The following values are all machine-learning estimates of the named functional's results, rather than calculations or measurements. Some random noise has been added.

ML-HSE06 pair dissociation energy (energy needed to split the neutral pair into isolated neutral defects) for the nearest-neighbour configuration of one Ta atom in place of a host Ge atom and the As-on-Ge substitution in germanium: 1.1 eV.
As for the S_Ge substitutional defect in the first coordination shell of the Ge monovacancy in Ge (Fd-3m), the pair binding energy (neutral charge states, negative if unbound) with ML-HSE06 comes out at about 1.8 eV.
If ML-HSE06 is used for a defect pair in SiGe with one N atom in an interstitial position next to a single P atom replacing Si, the resulting defect binding energy (pair and separate parts all uncharged, positive means bound) is 1.1 eV.
The short answer is that the ML-HSE06 pair binding energy for an empty Ge lattice site and Bi at a site normally held by Ge on neighbouring sites in SiGe, ordered as zinc blende (the real alloy is random) (remark: all defects neutral) is 2.2 eV.
Applied to germanium containing the S_i defect and the Fe interstitial as nearest neighbours, ML-HSE06 gives the defect-pair binding energy (all species neutral, positive for attraction) as 1.2 eV.
Here the pair binding energy (neutral charge states, negative if unbound) for the 1NN complex of the Zn_i defect with the Nb-on-Ge substitution in SiGe, ordered as zinc blende (the real alloy is random) is given by ML-HSE06 as 1.4 eV.
The ML-HSE06 functional places the complex binding energy (sum of the two neutral formation energies minus that of the neutral pair) for a defect pair in SiGe, ordered as zinc blende (the real alloy is random) with vanadium at a site normally held by Si next to the Br_Si substitutional defect at 1.0 eV.
The ML-HSE06 value of the defect-pair binding energy for the 1NN complex of the Mo_i defect with an interstitial Mo atom in Si (Fd-3m) (remark: all defects neutral) is 0.8 eV.
In the ML-HSE06 description of the 1NN complex of a single Ca atom replacing Ge with substitutional Ca on the Ge site in germanium (remark: all defects neutral), the binding energy is 2.3 eV.
For the Ag interstitial and the Fe_i defect in adjacent positions in the germanium lattice, we find the ML-HSE06 pair binding strength (energy by which the neutral pair lies below its separate neutral constituents) to be 1.0 eV.
